Calculated results with some random noise added

Q: What does approximate HSE06 give for vacancy-mediated titanium diffusion in HfO2 in Pca21 (polar orthorhombic, on Hf's site, paired with a vacancy of Hf, charge -4)?
A: The migration barrier (along [0 0 1]) is 2.9 eV.